Output of a DFT surrogate for known or invented materials (not first-principles results).

Cs<sub>2</sub>NaTaTe<sub>4</sub> (#70), Co interstitial by an ML model of the study of a defect (r²SCAN+rVV10, against HSE06's band edges) (remark: further charges may be stable) → defect formation energy at mid-gap under the most favorable growth conditions 1.8 eV
Ho<sub>2</sub>Zn(SO<sub>4</sub>)<sub>2</sub>(TeO<sub>3</sub>)<sub>2</sub> (#2), (0 1 0) facet by ML-r2SCAN meta-GGA → surface energy γ 0.5 J m-2
zinc tin phosphide (#122), Li-for-Zn substitution by ML-DD-RSH-CAM (remark: further charges may be stable) → (-1/0) defect level above the top of the valence band 0.0 eV
TaNb<sub>2</sub>Mo<sub>2</sub> (#139) by ML-r2SCAN meta-GGA → modulus of rigidity (G) 69 GPa
a-Si-C (31 at.% C, balance Si, ρ = 2.324 g/cm³) by ML-r²SCAN+rVV10 (remark: a learned potential made the glass) → tensile modulus 143 GPa
Pt2IBr2Cl (P21), (10-2) surface by ML-r²SCAN+rVV10 → surface energy γ 0.2 J m-2
AlV<sub>3</sub>Zn<sub>3</sub>Ag (#221) by ML-r2SCAN meta-GGA → unscreened plasma frequency ω<sub>p</sub> from the r²SCAN functional 2.8 eV
a-Hf<sub>0.4</sub>Sn<sub>0.38</sub>Ga<sub>0.22</sub>O<sub>1.89</sub> by ML-r²SCAN+rVV10 (remark: a learned potential made the glass) → formation energy E<sub>f</sub> -2.6 eV per atom